Machine-learning estimates, not calculations

Calculations on Lu on Hf's site next to Mg on Hf's site in monoclinic HfO2 (space group P21/c) with ML-hybrid DFT (HSE06) yield an association energy for Lu<sub>Hf</sub><sup>+</sup> + Mg<sub>Hf</sub><sup>+</sup> ⇌ (Lu<sub>Hf</sub>-Mg<sub>Hf</sub>)<sup>2+</sup> (positive = bound) of 0.7 eV.